ML estimates:

Q: What does ML-r²SCAN give for PdCoO2 on Ga2AsSb(110)?
A: The γ<sub>int</sub> is -1.79 J/m².

Q: What does ML-r²SCAN give for WB/Si(110)?
A: The γ<sub>int</sub> is 1.55 J/m².

Task: estimate the ML-r²SCAN result for Ti<sub>3</sub>Cu<sub>4</sub>/GaN(0001).
Answer: γ<sub>int</sub> -0.32 J/m²

Q: What does ML-r²SCAN give for Yb3Ge5 on O-terminated diamond(001)?
A: The γ<sub>int</sub> is -3.71 J/m².

Task: estimate the ML-r²SCAN result for C<sub>49</sub>-TiSi<sub>2</sub>/ZnSe(110).
Answer: γ<sub>int</sub> 0.77 J/m²

Q: What does ML-r²SCAN give for RhTe/AlP(001)?
A: The γ<sub>int</sub> is 0.53 J/m².

Task: estimate the ML-r²SCAN result for Re/Ge(110).
Answer: γ<sub>int</sub> 1.41 J/m²

Task: estimate the ML-r²SCAN result for Nb3Ga2 on In2AsP(110).
Answer: γ<sub>int</sub> 0.70 J/m²

Task: estimate the ML-r²SCAN result for WC/InGaAs<sub>2</sub>(001).
Answer: γ<sub>int</sub> 2.50 J/m²

Q: What does ML-r²SCAN give for PtGe<sub>2</sub>/β-Ga<sub>2</sub>O<sub>3</sub>(001)?
A: The γ<sub>int</sub> is 1.33 J/m².

Q: What does ML-r²SCAN give for Y<sub>3</sub>Ge<sub>5</sub>/CdTe(001)?
A: The γ<sub>int</sub> is -0.27 J/m².

Q: What does ML-r²SCAN give for HfZn<sub>2</sub>/Si(110)?
A: The γ<sub>int</sub> is 0.46 J/m².

Task: estimate the ML-r²SCAN result for ZrNi/SiGe(110).
Answer: γ<sub>int</sub> -0.17 J/m²

Task: estimate the ML-r²SCAN result for Os/AlGaN<sub>2</sub>(000-1).
Answer: γ<sub>int</sub> 3.02 J/m²

Q: What does ML-r²SCAN give for RuAl/InAs(001)?
A: The γ<sub>int</sub> is 0.99 J/m².

Task: estimate the ML-r²SCAN result for YGa on Ga2AsSb(001).
Answer: γ<sub>int</sub> -0.44 J/m²

Task: estimate the ML-r²SCAN result for MgPd/Ga<sub>2</sub>AsP(001).
Answer: γ<sub>int</sub> 0.73 J/m²

Q: What does ML-r²SCAN give for MnB/BAs(110)?
A: The γ<sub>int</sub> is 2.93 J/m².

Task: estimate the ML-r²SCAN result for Mo<sub>3</sub>Os/c-BN(001).
Answer: γ<sub>int</sub> 4.08 J/m²

Q: What does ML-r²SCAN give for ScCo<sub>2</sub>/Ge(111)?
A: The γ<sub>int</sub> is 0.17 J/m².

Q: What does ML-r²SCAN give for YC2 on InGaAs2(110)?
A: The γ<sub>int</sub> is -0.21 J/m².

Q: What does ML-r²SCAN give for ZrMo2 on 4H-SiC(000-1)?
A: The γ<sub>int</sub> is 0.51 J/m².

Q: What does ML-r²SCAN give for ReB<sub>2</sub>/α-Ga<sub>2</sub>O<sub>3</sub>(0001)?
A: The γ<sub>int</sub> is 1.02 J/m².

Task: estimate the ML-r²SCAN result for Mo<sub>5</sub>Si<sub>3</sub>/Ga<sub>2</sub>AsSb(110).
Answer: γ<sub>int</sub> 1.46 J/m²